Approximate values: calculated results with some random noise added.

For the binding energy of the complex for (Sn_Si-Na_i)[+1] from Sn_Si[0] + Na_i[+1] (energy released on pairing) of the Na_i-Sn_Si associate in Si (elemental silicon), approximate HSE06 yields about -0.20 eV.
In the approximate HSE06 description of the Va_Si-B_Si associate in beta-carborundum (remark: B_Si–v_Si(0) can rearrange into a lower defect; B_Si–v_Si can rearrange into a lower defect; v_Si can rearrange into a lower defect), the binding energy of the complex for Fermi level in the middle of the gap (energy released on pairing) is about 0.21 eV.
Entry for O on As's site next to a vacancy of Ga in zinc-blende GaAs (F-43m) (remark: v_Ga can rearrange into a lower defect): approximate r2SCAN binding energy of the complex for (O_As-Va_Ga)[-1] from O_As[+1] + Va_Ga[-2] (energy released on pairing) = 2.25 eV.
The approximate r2SCAN result for the binding energy of the complex for (C_O-Ti_In)[+7] from C_O[+6] + Ti_In[+1] (energy released on pairing) of the Ti_In-C_O associate in cubic diindium trioxide (remark: C_O–Ti_In(+7) has rearranged away from the named sites; the host may rearrange around C_O–Ti_In(+7); C_O–Ti_In(+7) may not be converged; C_O(+6) may not be converged) is about -0.82 eV.
Estimated binding energy of the complex for (Ge_Ga-Ge_Ga)[+2] from Ge_Ga[+1] + Ge_Ga[+1] (energy released on pairing) for the Ge_Ga-Ge_Ga associate in GaN (gallium mononitride) (approximate HSE06): about -0.5 eV.
With the approximate r2SCAN functional, the binding energy of the complex for (N_O-H_i)[0] from N_O[-1] + H_i[+1] (energy released on pairing) for the H_i-N_O associate in anatase (titanium(IV) oxide) works out to 0.64 eV.
For the Mg_Si-B_Si associate in α-quartz silicon(IV) oxide (remark: B_Si–Mg_Si(-3) may not be converged), the binding energy of the complex for (B_Si-Mg_Si)[-3] from B_Si[-1] + Mg_Si[-2] (energy released on pairing) expected from approximate HSE06 is about -1.8 eV.
If approximate HSE06 is used for the Va_Ge-B_Ge associate in Ge (germanium), the resulting binding energy of the complex for (B_Ge-Va_Ge)[0] from B_Ge[-1] + Va_Ge[0] + h⁺ (energy released on pairing) is about 0.06 eV.
The short answer is that the approximate r2SCAN binding energy of the complex for (F_O-H_i)[+2] from F_O[+1] + H_i[+1] (energy released on pairing) for the H_i-F_O associate in quartz (silicon(IV) oxide) (#154) is about -1.1 eV.
Based on approximate HSE06, the binding energy of the complex for (B_Ga-N_As)[-2] from B_Ga[0] + N_As[0] + 2 e⁻ (energy released on pairing) for the N_As-B_Ga associate in GaAs (gallium monoarsenide) (remark: B_Ga–N_As(-2) has rearranged away from the named sites) is estimated at 0.4 eV.
The approximate HSE06 data give the binding energy of the complex for Fermi level in the middle of the gap (energy released on pairing) for the Va_O-Na_Sr associate in tetragonal strontium titanium trioxide (#140) (remark: sensitive to the host's soft mode; the perfect host can distort, which the reference lacks) as about -0.12 eV.
The binding energy of the complex for (Ti_Zr-Y_Zr)[-2] from Ti_Zr[-1] + Y_Zr[-1] (energy released on pairing) for the Y_Zr-Ti_Zr associate in monoclinic zirconium(IV) oxide (#14), according to approximate PBE0, is about 0.3 eV.
The approximate HSE06 functional places the binding energy of the complex for Fermi level at the conduction band minimum (energy released on pairing) for the H_i-Si_C associate in 4H-carborundum at 0.76 eV.
Note on the Ti_Al-C_Al associate in alpha-aluminum(III) oxide (#167) (remark: C_Al–Ti_Al(-3) has rearranged away from the named sites; the host may rearrange around C_Al(-3)): binding energy of the complex for (C_Al-Ti_Al)[-3] from C_Al[-3] + Ti_Al[0] (energy released on pairing) with approximate HSE06 is about 1.3 eV.
Q: What is the approximate HSE06 binding energy of the complex for (Va_Si-Va_Si)[-1] from Va_Si[-1] + Va_Si[0] (energy released on pairing) for the Va_Si-Va_Si associate in 4H-carborundum (#186) (remark: v_Si–v_Si(-1) can rearrange into a lower defect; the host may rearrange around v_Si–v_Si(-1); v_Si can rearrange into a lower defect)? A: 0.25 eV.
The approximate HSE06 number for the binding energy of the complex for Fermi level in the middle of the gap (energy released on pairing) of B on Si's site next to B on Si's site in beta-Si3N4 (P63/m) is -0.84 eV.
Approximate HSE06 puts the binding energy of the complex for (Va_O-Va_Ti)[+2] from Va_O[+2] + Va_Ti[0] (energy released on pairing) for the Va_Ti-Va_O associate in tetragonal strontium titanium trioxide (remark: sensitive to the host's soft mode; the perfect host can distort, which the reference lacks; the host may rearrange around v_O–v_Ti(+2); a lower state of v_O–v_Ti(+2) may be missing; the host may rearrange around v_Ti(0); v_Ti can rearrange into a lower defect) at about 0.56 eV.
